{"formula": "silver tantalum selenide (Ag₃TaSe₄)", "sg": "P4̄3m", "case": "silver on the tantalum site", "xc": "ML-HSE06 hybrid DFT", "remark": "further charges may be stable", "acceptor ionization energy (0/1-) [eV]": 0.72}
{"formula": "ordered AgBTe₀.₅Se₁.₅", "sg": "C2", "case": "selenium on the boron site", "xc": "ML-r²SCAN+rVV10 with HSE06 band edges", "remark": "further charges may be stable", "acceptor ionization energy (0/1-) [eV]": 0.72}
{"formula": "cesium lanthanum germanide (CsLaGe)", "sg": "Pnma", "case": "zinc-for-germanium substitution", "xc": "ML-HSE06 hybrid DFT", "remark": "further charges may be stable", "acceptor ionization energy (0/1-) [eV]": 0.66}
{"formula": "gallium selenide (GaSe₂)", "sg": "I4₁", "case": "selenium vacancy defect", "xc": "ML-r²SCAN with HSE06 band edges", "remark": "further charges may be stable", "acceptor ionization energy (0/1-) [eV]": 1.22}
{"formula": "beta-strontium imide", "case": "selenium-for-nitrogen substitution", "xc": "ML-r²SCAN with HSE06 band edges", "remark": "further charges may be stable", "acceptor ionization energy (0/1-) [eV]": 2.49}
{"formula": "AlN (aluminum nitride)", "sg": "P6₃mc", "case": "magnesium-for-aluminum substitution", "xc": "ML-r²SCAN with HSE06 band edges", "remark": "further charges may be stable", "acceptor ionization energy (0/1-) [eV]": 0.95}
{"formula": "Li3NbO4", "sg": "I-43m", "case": "F on O's site", "xc": "ML-HSE06 hybrid DFT", "remark": "further charges may be stable", "acceptor ionization energy (0/1-) [eV]": 4.90}
{"formula": "Al₄CdAs₄Se", "sg": "R3m", "case": "arsenic vacancy defect", "xc": "ML-DD-RSH-CAM", "remark": "further charges may be stable", "acceptor ionization energy (0/1-) [eV]": 1.79}
{"formula": "potassium silver antimonide (K₃Ag₃Sb₂)", "sg": "R3̄m", "case": "potassium vacancy defect", "xc": "ML-HSE06 hybrid DFT", "remark": "further charges may be stable", "acceptor ionization energy (0/1-) [eV]": 0.05}
{"formula": "ZnInGaO₄ (indium gallium zinc oxide)", "sg": "Cmcm", "case": "lithium-for-zinc substitution", "xc": "ML-r²SCAN with HSE06 band edges", "remark": "further charges may be stable", "acceptor ionization energy (0/1-) [eV]": 1.22}
{"formula": "zinc magnesium arsenide (ZnMg₂As₂)", "sg": "P3̄m1", "case": "nickel-for-zinc substitution", "xc": "ML-r²SCAN with HSE06 band edges", "remark": "further charges may be stable", "acceptor ionization energy (0/1-) [eV]": 0.52}
{"formula": "InSbO₄ (indium antimonate)", "sg": "P2₁/c", "case": "scandium-for-indium substitution", "xc": "ML-r²SCAN with HSE06 band edges", "remark": "further charges may be stable", "acceptor ionization energy (0/1-) [eV]": 3.56}